Surrogate-model predictions for real and hypothetical materials (not simulated directly)

Task: estimate the ML-r2SCAN meta-GGA result for amorphous 88.7Nb2O5-11.3TeO2 (mol%) (remark: a learned potential made the glass).
Answer: static relative permittivity 24.9